| formula | symmetry | system | theory | remark | result |
|---|---|---|---|---|---|
| Pmc21 ScAlN2(010) [wurtzite (10-10)] on P3221 SiO2(10-11), fit 3 | - | - | ML-r2SCAN+rVV10 with HSE06 band edges | - | hole barrier from ScAlN$_2$ into SiO$_2$ 2.92 eV |
| CaLaLuIr7 | Cmmm | - | ML-DFT (r2SCAN) | - | estimated VBM–CBM gap 0.00 eV |
| C$_{12}$H$_{12}$N$_4$O$_4$B | P$\bar{1}$, #2 | - | ML-r2SCAN+rVV10 | - | m$_e$* 6.7 m_e |
| Ta$_3$HfCu$_3$O$_{11}$ | Cc, #9 | native O interstitial | ML-hybrid DFT (HSE06) | further charges may be stable | (−/0) thermodynamic transition level above the valence band edge 0.90 eV |
| Ir | Fm$\bar{3}$m, #225 | Ti in dilute solid solution | ML-DFT (r2SCAN) | - | enthalpy of solution from the pure element -2.86 eV |
| TiRe–Si(110) interface, with S segregation | - | - | ML-r2SCAN with HSE06 band edges | this method failed a lab check | n-type Schottky barrier height 0.33 eV |
| BaSb$_2$Se$_4$ | Cc, #9 | - | ML-r2SCAN+rVV10 | without LO-TO splitting | top zone-centre optical mode 227 cm-1 |
| amorphous Ge$_4$Se$_{27}$Y$_{69}$ | - | - | ML-r2SCAN+rVV10 | a learned potential made the glass | tensile modulus 56 GPa |